V2W3Al [C2/m]
functional: ML-r2SCAN meta-GGA
width of the hyperbolic frequency range: 0.000 eV

ordered InSb₀.₅P₀.₅ [R3̄m]
functional: ML-r²SCAN+rVV10
width of the hyperbolic frequency range: 0.000 eV